Estimates, from a fitted model

ML-estimated Debye temperature [K]
KCoP is 274
Hf0.48Rh0.52 is 176
Cu1.21Ni0.79 is 384
LaPd2S is 218
Ti2AlCa0.57N0.43 is 450
LaCu0.4Al0.16Te1.84 is 209
Sr6YbZn2In15Re9 is 214
ZrCrP (space group I4/mmm) is 495
LaPt3O2 (space group P6/mmm) is 262
Li0.3Nb0.03Ta0.97Se2 is 202
Ca3.6Dy0.4Bi3 (space group I-43d) is 190
Nb2V1.86Si2.14 is 533
YCr4Sb12 is 262
Nb0.2Mo0.8B2 (space group P6/mmm) is 741
CsGa2Sb2NO10 is 352
Co2Rh15S15 is 363